{"formula": "Si2BAsO6F2", "sg": "R3", "xc": "ML-DFT (r2SCAN)", "electron m* (∥ c) [m_0]": 3.5}
{"formula": "RhNaK2H6", "sg": "P-3m1", "case": "calculated at 300 K", "xc": "ML-DFT (r2SCAN)", "100 × κ_C/(κ_P + κ_C)": 4.9}
{"formula": "CuAu(101) coating on Li2CO3(001)", "xc": "ML-r²SCAN+rVV10", "remark": "this method failed a lab check", "interfacial work of adhesion (bounded above by 2γ of the metal) [J/m^2]": 0.420}
{"formula": "IrHIBr", "sg": "R3m", "xc": "ML-r²SCAN+rVV10", "electron m* (∥ c) [m_0]": 0.96}